| formula | symmetry | method | result |
|---|---|---|---|
| tetragonal CoMnZrP2 | I-4m2 | ML-DFT (r2SCAN) | solar absorptance of an opaque sample 46 % |
| tetragonal IrCoSc | P4/nmm | ML-DFT (r2SCAN) | reflectance (λ = 650 nm) 59 % |
| Rb2Fe5Mo2P2O19 | Pmma | ML-r2SCAN+U shifted to the HSE06 gap | long-wavelength birefringence 0.07 |
| tetragonal In3Pd4RuLa2 | P-4m2 | ML-DFT (r2SCAN) | total DOS at the Fermi energy 0.6 per eV per atom |